Estimates for ideal, clean interfaces

At the estimated r²SCAN+rVV10 level, a MAX-phase Ti$_2$AlN(0001)/orthorhombic cobalt monoboride (110) stack shows a work of separation of 5.31 J/m².